Please note that all values here are machine-learned estimates of the indicated method's results, not actual calculations or measurements. Some random noise has been added.

With ML-r2SCAN, the energy of segregation (dopant at the optimal interface site minus dopant in the semiconductor) for the YGe/Si (110) interface with Ti at an interstitial site (remark: an idealized interface) is -1.94 eV.
ML-r²SCAN+rVV10 puts the work of separation (relaxed separated slabs minus the joined interface, per unit area, with the impurity on its preferred side) for SrO (001) (rock salt structure) covered first with B at an areal density of 13.5 nm^-2 and then with In (101) (remark: this method failed a lab check: a work of adhesion's change between two substrates) at 1.38 J m-2.
With ML-HSE06, the pairing energy (neutral defects, positive = bound) for the S–Sn complex (S_Ge–Sn_Ge) in diamond-cubic Ge is 0.55 eV.
Here the pairing energy (neutral defects, energy released on pairing) for Cl on O's site next to Pd on Sn's site in alpha-SnO (P4/nmm) is given by ML-HSE06 as 2.1 eV.
[ML-HSE06] The association energy (neutral pair from neutral constituents, isolated defects minus complex) for a F–Pd defect pair (F(Se)–Pd(i)) in zinc-blende SeZn (No. 216) is about 1.1 eV.
The ML-HSE06 binding energy (neutral defects, positive = bound) for the (F_O–Ni_Y) defect complex in C-type yttrium oxide is 1.7 eV.
With exchange and correlation described by ML-HSE06, the interstitial detachment energy (cost of moving the added interstitial far from the cluster, all species neutral) for C at an interstitial site trapped by the SnV cluster in α-germanium is about 4.2 eV.
Within ML-HSE06, the trapping energy (energy released when the neutral cluster binds one more neutral interstitial) for Na at an interstitial site held at a single P2V defect in α-germanium comes to 2.5 eV.
Note on the B_Al–Hf_Al complex in alpha-Al2O3 (R-3c): Eb (neutral defects, energy released on pairing) with ML-HSE06 is about 2.0 eV.
The short answer is that the ML-r2SCAN interface segregation energy (referenced to the dopant inside the semiconductor, negative if the best interface site attracts it) for an extra Hf atom between lattice sites at the interface of a-SiO2 on Si (100) (remark: an idealized interface; a learned potential made the glass) is -1.33 eV.
The ML-r2SCAN functional places the segregation energy (dopant energy at the best interface site minus that inside the semiconductor) for the Mn_i defect at the boundary between Ge (100) and a film of Tl (hcp) (remark: an idealized interface) at -1.3 eV.
The short answer is that the ML-HSE06 binding energy Eb (neutral pair from neutral constituents, > 0 is attractive) for Br on Si's site next to interstitial Ru in zinc-blende SiGe (F-43m, an ordered alloy) is 1.5 eV.
The relaxed interfacial work of separation for Sn (100) on TaN (10-11) (ε-TaN structure) with Mg at a coverage of 1.08 ML where the two meet (remark: this method has passed no lab check, and failed one on pairs that react), according to ML-r²SCAN+rVV10, is about 1.85 J m-2.
